Estimated by a model fitted to DFT

1. Ni3Se2(10-11)/Co2MnSn(111) junction: ML-r2SCAN+rVV10 work per unit area to separate the interface into two free surfaces 2.6 J/m^2
2. Os(0001)/LaAlO3(10−10) stack: ML-r2SCAN+rVV10 (remark: this method failed a lab check: a work of adhesion's change between two substrates) reversible work per unit area to separate the interface into two free surfaces 1.2 J/m^2
3. I4/mmm TaNi2(001) on I4/mcm Zr2Ni(110): ML-r2SCAN+rVV10 work per unit area to separate the interface into two free surfaces 4.4 J/m^2
4. I4/mcm W2B(211) on Cmc21 Bi2GeO5(110): ML-r2SCAN+rVV10 (remark: this method failed a lab check: work of separation) work per unit area to separate the interface into two free surfaces 2.1 J/m^2
5. tetragonal MoO2(100)/Ni(111) junction: ML-r2SCAN+rVV10 work per unit area to separate the interface into two free surfaces 1.7 J/m^2
6. P4/mmm CoPt(100) on P63/mcm Y5Ge3(10-10): ML-r2SCAN+rVV10 work per unit area to separate the interface into two free surfaces 3.7 J/m^2
7. Fm-3m Al(100) on Pnma Ru2Si(001): ML-r2SCAN+rVV10 work per unit area to separate the interface into two free surfaces 3.6 J/m^2
8. Fm-3m Cu(100) on I-43d Sc4C3(110): ML-r2SCAN+rVV10 (remark: this method failed a lab check: work of separation) work per unit area to separate the interface into two free surfaces 2.3 J/m^2
9. NaI(100)/Cs2GeF6(111) junction: ML-r2SCAN+rVV10 work per unit area to separate the interface into two free surfaces 0.2 J/m^2
10. In(101)/Ti3AlN(100) junction: ML-r2SCAN+rVV10 work per unit area to separate the interface into two free surfaces 2 J/m^2
11. YAg(100)/Au(111) junction: ML-r2SCAN+rVV10 work per unit area to separate the interface into two free surfaces 3.6 J/m^2
12. V8N(110)/SrS(100) junction: ML-r2SCAN+rVV10 (remark: this method failed a lab check: work of separation) work per unit area to separate the interface into two free surfaces 1.3 J/m^2
13. Nb3Sn(100)/ZnGeN2(010) junction: ML-r2SCAN+rVV10 (remark: this method failed a lab check: work of separation) work per unit area to separate the interface into two free surfaces 3.1 J/m^2
14. FeNi(100)/TmTl(100) junction: ML-r2SCAN+rVV10 work per unit area to separate the interface into two free surfaces 3.7 J/m^2
15. P63mc CdSe(11-20) on R-3m RbErO2(10-14): ML-r2SCAN+rVV10 work per unit area to separate the interface into two free surfaces 0.6 J/m^2
16. P4/mmm Sr2Nb5O9(001) on P63/mmc Zr3Al3C5(0001): ML-r2SCAN+rVV10 work per unit area to separate the interface into two free surfaces 1.7 J/m^2